Nb4GaFeOsW (F-43m) / ML-r2SCAN / incompressibility 212 GPa
I4/mcm pentatantalum trisilicide (110)/P4/mmm MnIr(110) junction / ML-r²SCAN+rVV10 (remark: this method failed a lab check) / ideal work of separation (W_sep) 5.07 J/m^2